Estimated by a model fitted to DFT

At the ML-r2SCAN+rVV10 level, P42/mnm RuO2(100) on Fm-3m Al(110) shows an interface separation energy of 5.46 J m⁻². At the ML-r2SCAN+rVV10 level, monoclinic TiO(20-1) grown on orthorhombic PdP2O6(010) (remark: this method failed a lab check: work of separation) shows an interface separation energy of 1.7 J m⁻². According to ML-r2SCAN+rVV10, cubic ScAl3(111) grown on tetragonal AlGaAs2(100) [zincblende (110)] (remark: this method failed a lab check: work of separation) has an interface separation energy of 1.47 J m⁻². According to ML-r2SCAN+rVV10, orthorhombic Ir3Si4(100) grown on hexagonal YCuO2(10-10) (remark: this method failed a lab check: work of separation) has an interface separation energy of 2.34 J m⁻².